Within ML-r²SCAN, SiGeO₄ (001) (space group P2₁/c) is found to have a surface formation energy of 1.3 J/m2.